Neural-network predictions for real and hypothetical materials (not calculations).

ML-r2SCAN with HSE06's shift run on Ti0.71B0.29O0.851N0.669 glass (remark: a learned potential made the glass; this method failed a lab check) finished: estimated Tauc gap = 3.07 eV
ML-r2SCAN with HSE06's shift run on Ge0.64Hf0.36O1.455N0.364 glass (remark: a learned potential made the glass; this method failed a lab check) finished: estimated Tauc gap = 3.95 eV
ML-r2SCAN with HSE06's shift run on Zr52Te48 glass (at.%) (remark: a learned potential made the glass; this method failed a lab check) finished: estimated Tauc gap = 2.08 eV
ML-r2SCAN with HSE06's shift run on W0.68Sr0.27Ca0.05O0.967N0.929 glass (remark: a learned potential made the glass; this method failed a lab check) finished: estimated Tauc gap = 3.28 eV
ML-r2SCAN with HSE06's shift run on (Ta2O5)0.75(Y2O3)0.15(Al2O3)0.1 glass (remark: a learned potential made the glass; this method failed a lab check) finished: estimated Tauc gap = 4.78 eV
ML-r2SCAN with HSE06's shift run on (GeO2)0.533(ZrO2)0.196(TiO2)0.185(Al2O3)0.087 glass (remark: a learned potential made the glass; this method failed a lab check) finished: estimated Tauc gap = 4.63 eV
ML-r2SCAN with HSE06's shift run on (ZrO2)0.644(PbO)0.244(Ta2O5)0.111 glass (remark: a learned potential made the glass; this method failed a lab check) finished: estimated Tauc gap = 4.16 eV
ML-r2SCAN with HSE06's shift run on (Al2O3)0.266(TiO2)0.468(HfO2)0.266 glass (remark: a learned potential made the glass; this method failed a lab check) finished: estimated Tauc gap = 4.27 eV
ML-r2SCAN with HSE06's shift run on amorphous Ge65S32Te3 (remark: a learned potential made the glass; this method failed a lab check) finished: estimated Tauc gap = 0.51 eV
ML-r2SCAN with HSE06's shift run on (CaO)0.477(SiO2)0.36(Al2O3)0.163 glass (remark: a learned potential made the glass; this method failed a lab check) finished: estimated Tauc gap = 6.02 eV
ML-r2SCAN with HSE06's shift run on amorphous Hf56Zr37La7 oxide (remark: a learned potential made the glass; this method failed a lab check) finished: estimated Tauc gap = 5.26 eV
ML-r2SCAN with HSE06's shift run on Ni42S58 glass (at.%) (remark: a learned potential made the glass; this method failed a lab check) finished: estimated Tauc gap = 2.06 eV